Estimates for ideal, clean interfaces

surrogate r2SCAN+rVV10 predicts that YSi(111) (CrB type) with a Ni(001) overlayer (remark: this method has passed no lab check, and failed one on pairs that react) has a work of separation W_sep of 3.55 J m⁻². surrogate r2SCAN+rVV10 predicts that hexagonal Hf2S(10-12) on a pyrite-type PdSb2(100) substrate has a work of separation W_sep of 2.58 J m⁻². surrogate r2SCAN+rVV10 gives CsCl-type ErMg(110) on a rhombohedral B6P(10-11) substrate (remark: this method failed a lab check: work of separation) a work of separation W_sep of 3.83 J m⁻². surrogate r2SCAN+rVV10 predicts that CuPd(110) on NiGe(210) (MnP structure) (remark: this method has passed no lab check, and failed one on pairs that react) has a work of separation W_sep of 2.96 J m⁻². surrogate r2SCAN+rVV10 gives hexagonal Ru(10-10) on a hexagonal close-packed Os(0001) substrate a work of separation W_sep of 6.01 J m⁻². surrogate r2SCAN+rVV10 gives tetragonal ZrAl3(001) on a hexagonal Nb3Te4(10-10) substrate a work of separation W_sep of 1.46 J m⁻². surrogate r2SCAN+rVV10 predicts that P-3m1 Zr5Te6(10-10) on Pm-3m LaPb3(111) has a work of separation W_sep of 0.97 J m⁻². surrogate r2SCAN+rVV10 gives CsCl-type TiTc(110) on a hexagonal ZrNi3(10-10) substrate a work of separation W_sep of 4.6 J m⁻². surrogate r2SCAN+rVV10 predicts that tetragonal FePt(100) on an orthorhombic Ba2ZnBi2(011) substrate (remark: this method failed a lab check: work of separation) has a work of separation W_sep of 1.98 J m⁻². surrogate r2SCAN+rVV10 gives rhombohedral ZrCl2(0001) on a monoclinic Pb2O3(10-1) substrate a work of separation W_sep of 0.31 J m⁻². surrogate r2SCAN+rVV10 gives TaN(10-11) (P-6m2) on a hexagonal Dy(10-11) substrate a work of separation W_sep of 3.36 J m⁻². surrogate r2SCAN+rVV10 gives cubic LiCl(100) on a hexagonal YSF(10-10) substrate a work of separation W_sep of 0.35 J m⁻². surrogate r2SCAN+rVV10 predicts that face-centered cubic Al(111) on a face-centered cubic Pd(100) substrate has a work of separation W_sep of 4.75 J m⁻². surrogate r2SCAN+rVV10 gives tetragonal Sn(100) on a tetragonal CuBSe2(110) substrate (remark: this method failed a lab check: work of separation) a work of separation W_sep of 0.48 J m⁻². surrogate r2SCAN+rVV10 predicts that P21/c Ba2TiO4(001) on P-3m1 BaMg2Bi2(10-11) has a work of separation W_sep of 0.93 J m⁻². surrogate r2SCAN+rVV10 predicts that C15 PrPt2(111) on a trigonal CaMg2As2(0001) substrate (remark: this method failed a lab check: work of separation) has a work of separation W_sep of 1.77 J m⁻². surrogate r2SCAN+rVV10 gives rhombohedral RbHoO2(10-14) on an orthorhombic Ba2ZnSb2(110) substrate a work of separation W_sep of 0.6 J m⁻². surrogate r2SCAN+rVV10 predicts that cubic TiRu(110) on an orthorhombic MoP2(111) substrate has a work of separation W_sep of 3.93 J m⁻². surrogate r2SCAN+rVV10 gives cubic SrO(100) on an orthorhombic PdSe2(001) substrate a work of separation W_sep of 0.54 J m⁻². surrogate r2SCAN+rVV10 gives tetragonal SnO2(101) on a tetragonal InPS4(100) substrate a work of separation W_sep of 0.67 J m⁻². surrogate r2SCAN+rVV10 gives tetragonal TaAs(103) on an orthorhombic CaTiO3(100) substrate (remark: this method failed a lab check: work of separation) a work of separation W_sep of 0.9 J m⁻². surrogate r2SCAN+rVV10 predicts that cubic YB12(110) on a cubic Ca(110) substrate has a work of separation W_sep of 2.81 J m⁻². surrogate r2SCAN+rVV10 gives Cu3Au(111) on ZrC(110) (rock salt structure) (remark: this method has passed no lab check, and failed one on pairs that react) a work of separation W_sep of 3.52 J m⁻². surrogate r2SCAN+rVV10 predicts that monoclinic MoO2(100) on a tetragonal V3B2(100) substrate has a work of separation W_sep of 3.12 J m⁻².